{"compound": "CrNiPtIr", "space_group": "Pmm2", "method": "ML-DFT (r2SCAN)", "remark": "probably metallic, and in good metals electrons carry most of the heat", "minimum lattice thermal conductivity [W/(m K)]": 1.03}
{"compound": "La3Mg2Cu4", "space_group": "C2/m", "method": "ML-DFT (r2SCAN)", "remark": "probably metallic, and in good metals electrons carry most of the heat", "minimum lattice thermal conductivity [W/(m K)]": 0.460}